Machine-learning estimates, not calculations

| compound | space group | system | method | result |
|---|---|---|---|---|
| wurtzite GaN | - | Nb on Ga's site next to Zn on Ga's site | ML-predicted HSE06 | binding energy (positive if they attract) (Fermi level at mid-gap) 1.1 eV |
| anatase TiO2 | - | Cl_O-V_Ti pair | ML-HSE06 | binding energy (positive if they attract) (Cl_O(+3) + v_Ti(0) + 2 h⁺ → Cl_O–v_Ti(+5)) 3.84 eV |
| C-type Y2O3 | - | interstitial O atom as a nearest neighbour of a single Cu interstitial | surrogate HSE06 | association energy for Cu_i(-1) + O_i(-2) → Cu_i–O_i(-3) -0.22 eV |
| orthorhombic Si2N2O | - | O on N's site next to W on Si's site | estimated HSE06 | charge-neutral pair binding energy 1.8 eV |
| diamond-cubic Ge | Fd-3m | N on the Ge sublattice adjacent to O occupying one Ge site | estimated HSE06 | equilibrium binding energy at mid-gap 2.46 eV |
| monoclinic HfO2 | - | substitutional aluminum on the hafnium sublattice next to a Br_O substitution | ML-predicted HSE06 | binding energy for Al_Hf(-1) + Br_O(-1) → Al_Hf–Br_O(-2) 1.1 eV |
| hafnon, HfSiO4 | - | Na in place of one Si atom next to Na replacing a Si atom | ML-estimated HSE06 | energy released by the reaction Na_Si(0) + Na_Si(0) → Na_Si–Na_Si(0) 2.46 eV |
| Hf0.5Zr0.5O2 in hafnia's polar orthorhombic form, with Hf and Zr in alternate (001) planes | - | Cd_Zr-S_O pair | ML-estimated HSE06 | binding energy of the complex formed via Cd_Zr(0) + S_O(+6) → Cd_Zr–S_O(+6) 3.01 eV |